At the ML-r²SCAN level, LaGa7N8 (Cm) shows a static dielectric constant of 13.